A fitted model's guesses for materials that may not exist

ML-r²SCAN+rVV10 predicts that double-layer TaCdTe3 (remark: this method failed a lab check) has a W_sep of 0.338 J/m2.
ML-DFT (r2SCAN) predicts that In4RbRu(BO3)6 (P2_1) has a shear modulus G of 59 GPa.
ML-DFT (r2SCAN) gives Ir3In on amorphous SiO2 (remark: a learned potential made the glass; this method failed a lab check) an effective gate work function φ_m,eff of 4.30 eV.
ML-r²SCAN+rVV10 gives YSi (001) on top of Ti2O (01-11), lattice match 2 (remark: this method failed a lab check) an ideal work of separation of 2.12 J/m2.
ML-r²SCAN and PBEsol+U gives RbNa2GaO3 (Cmcm) an ε_s of 9.3.
ML-hybrid DFT (HSE06) gives GaVO4 (P1) (remark: without LO-TO splitting) a maximum zone-center phonon frequency (no LO-TO splitting) of 1044 cm^-1.
ML-RPBE gives the (001) surface of ZrRu2B2 (I4/mmm) a ΔE_N (RPBE) of -0.96 eV.
ML-DFT (r2SCAN) predicts that C16H23NO8 (P1) has a r2SCAN-calculated ε_inf of 2.47.
ML-DFT (r2SCAN) gives amorphous Hf0.92Lu0.08O1.96 (remark: a learned potential made the glass) a static relative permittivity of 18.8.
ML-DFT (r2SCAN) gives RhNbO4 (Cmcm) a hole effective mass of 2.02 mₑ.
ML-HSE06 + spin-orbit coupling gives the In0.5625Ga0.4375Sb/AlAs0.625Sb0.375 interface, (001) orientation, at the in-plane lattice constant of In0.375Ga0.625As (remark: this method failed a lab check) a valence-band offset (In0.5625Ga0.4375Sb minus AlAs0.625Sb0.375) of 1.23 eV.
ML-r²SCAN with HSE06 band edges gives sulfur at the fluorine position (S_F) in cryolite-type Na3ScF6 (remark: further charges may be stable) a trap level E_t − E_v (0/-1) of 5.00 eV.
ML-DFT (r2SCAN) gives amorphous Fe0.35Co0.34B0.23C0.08 (remark: a learned potential made the glass) a formation energy per atom of 0.08 eV per atom.
ML-DFT (r2SCAN) gives Sn and Mg on each other's sites in MgHgSn2(SO4)6 (R3) (charge: 0) an energy cost of swapping two nearby atoms of 1.22 eV.
ML-r²SCAN+rVV10 predicts that C10H16N2O4 (P2_1) has a ΔH_f of -0.34 eV per atom.
ML-r²SCAN+D3 gives amorphous As20Te80 (remark: a learned potential made the glass) a formation energy per atom of 0.12 eV per atom.